Estimates for ideal, clean interfaces

| Crystal | Theory | Remark | Work of separation W_sep [J/m^2] |
|---|---|---|---|
| NdHg(100) with a NbRh3(100) overlayer | ML-estimated r²SCAN+rVV10 | - | 4.18 |
| NaBr(100) with a MgSb2O6(100) overlayer | ML-estimated r²SCAN+rVV10 | - | 0.36 |
| VTc(111) with a Rh(110) overlayer | ML-estimated r²SCAN+rVV10 | - | 6.06 |
| La(111)/ZnGa2O4(001) (spinel type) stack | ML-estimated r²SCAN+rVV10 | this method failed a lab check: a work of adhesion's change between two substrates | 2.02 |
| I-42d CuInS2(110) on R-3m Sr2NBr(10-14) | ML-estimated r²SCAN+rVV10 | - | 0.81 |
| V3B4(110) with a Mo2N(001) overlayer | ML-estimated r²SCAN+rVV10 | - | 4.54 |
| Pnma Co2Si(001) on Cmcm NbB(111) | ML-estimated r²SCAN+rVV10 | - | 4.39 |
| CaMoO4(101) with a SnO(001) overlayer | ML-estimated r²SCAN+rVV10 | - | 0.32 |
| P6/mmm ThNi2(10-11) on Cmcm ZrGe2(001) | ML-estimated r²SCAN+rVV10 | - | 2.6 |
| Zn(0001) on BaO-ended BaTiO3(001) (cubic perovskite structure) | ML-estimated r²SCAN+rVV10 | this method failed a lab check: a work of adhesion's change between two substrates | 0.58 |
| P4/nmm BaHCl(001) on I4/m CsAgO(110) | ML-estimated r²SCAN+rVV10 | - | 0.2 |
| Ga2AsP(100) [zincblende (110)] with a MgB2(10-10) overlayer | ML-estimated r²SCAN+rVV10 | this method failed a lab check: work of separation | 2.36 |
| MnF2(101) with a TlF3(010) overlayer | ML-estimated r²SCAN+rVV10 | - | 1.14 |
| I4/mmm Gd2BiO2(103) on Im-3m Ta(110) | ML-estimated r²SCAN+rVV10 | - | 2.72 |
| Ru(0001) with a ScB2(10-11) overlayer | ML-estimated r²SCAN+rVV10 | - | 4.08 |
| RbHoO2(10-11) with a CaO(100) overlayer | ML-estimated r²SCAN+rVV10 | - | 0.42 |
| Y6WO12(10-11) with an Al(111) overlayer | ML-estimated r²SCAN+rVV10 | this method failed a lab check: work of separation | 1.59 |
| Im-3m W(110) on Fm-3m Al(110) | ML-estimated r²SCAN+rVV10 | - | 4.17 |
| Ti(10-11) with a Nb3Pt(110) overlayer | ML-estimated r²SCAN+rVV10 | - | 4.77 |
| TaIr3(100) with a Ti(10-11) overlayer | ML-estimated r²SCAN+rVV10 | - | 6.73 |
| La(111)/Si-terminated Mo3Si(110) (A15 type) stack | ML-estimated r²SCAN+rVV10 | this method has passed no lab check, and failed one on pairs that react | 2.88 |
| TiGa3(112) with a Pa(101) overlayer | ML-estimated r²SCAN+rVV10 | - | 3.09 |
| CoAl(110)/ScB2(10−11) (aluminium diboride type) stack | ML-estimated r²SCAN+rVV10 | this method has passed no lab check, and failed one on pairs that react | 3.37 |
| CaO2(001) with a NbGa3(101) overlayer | ML-estimated r²SCAN+rVV10 | this method failed a lab check: work of separation | 5.17 |
| Pm-3m HoRh(100) on R-3m LiPb(01-12) | ML-estimated r²SCAN+rVV10 | - | 2.3 |
| Pnma Ba3GeO(010) on Cmc21 SrBi2Ta2O9(100) | ML-estimated r²SCAN+rVV10 | - | 1.28 |
| Pm-3m KZnF3(110) on C2/m Al2O3(100) | ML-estimated r²SCAN+rVV10 | - | 0.76 |
| Ir2Si(001) with a TaN(10-10) (P-62m) overlayer | ML-estimated r²SCAN+rVV10 | - | 3.97 |
| Cd(10-11) with a Ta2C(0001) overlayer | ML-estimated r²SCAN+rVV10 | - | 3.16 |
| K2SiF6(111) with an AgScO2(01-12) overlayer | ML-estimated r²SCAN+rVV10 | - | 0.37 |
| Ni(001)/IrO2(110) (rutile type) stack | ML-estimated r²SCAN+rVV10 | this method has passed no lab check, and failed one on pairs that react | 3.15 |
| OsAl2(001) with a Pm(0001) overlayer | ML-estimated r²SCAN+rVV10 | this method failed a lab check: work of separation | 2.98 |